Estimates, from a fitted model

Columns: ML-estimated band gap [electron volts]; ML-estimated heat conductivity [W/(m K)]; ML-estimated θ_D [kelvin]; ML-estimated linear thermal expansion coefficient [10⁻⁶/K]; ML-estimated optical dielectric constant
Cs0.9Rb0.1Cl: 7.96, 0.66, 166, 47.0, 2.57
Tm0.98Tl0.02IO: 4.23, 2.7, 196, 18.3, 4.49
SiC4N4 (space group P6_3mc): 6.60, 22, 424, 5.5, 2.62
AgCN0.6B0.4: 2.96, 2.4, 216, 17.2, 4.39
Ta9Pb12O20F11.6Cl17.4: 3.77, 0.9, 200, 14.4, 4.19
In0.02Ga0.98As: 1.38, 22, 339, 6.2, 11.0
Al2Li2SiS6: 4.43, 2.6, 375, 11.1, 4.26
ZnTe3S3O16: 4.36, 1.4, 309, 15.5, 3.54
VZn2Bi0.75Eu0.25O6: 2.49, 1.6, 337, 7.5, 4.24
RbNi0.41Sn0.59F3: 4.05, 1.1, 266, 21.7, 2.45
SrLiBTe3: 1.76, 1.1, 172, 19.4, 6.3
TmBr1.5I1.5: 4.16, 1.0, 121, 23.9, 3.89
Na4Sn0.02Hg0.98P2: 1.46, 1.8, 238, 26.9, 5.7
Pd3ZnO6 (space group Cmmm): 1.12, 7.6, 386, 8.7, 10.3
Cs2TiCu2S4: 2.29, 1.1, 242, 20.0, 5.1
Ba2Al2Te5: 2.09, 0.68, 166, 15.6, 6.2